Task: estimate the ML-r2SCAN+rVV10 result for Ba(110) on CeO2(110) (fluorite structure) (remark: this method failed a lab check).
Answer: interfacial cleavage energy 2.0 J/m2

Q: What does ML-r2SCAN with HSE06 band edges give for Sn substituting for As in cubic IrAs3 [Im-3, no. 204] (under the most favorable growth conditions for the defect) (remark: further charges may be stable)?
A: The ΔH_f (E_F = E_VBM + E_g/2) is -0.2 eV.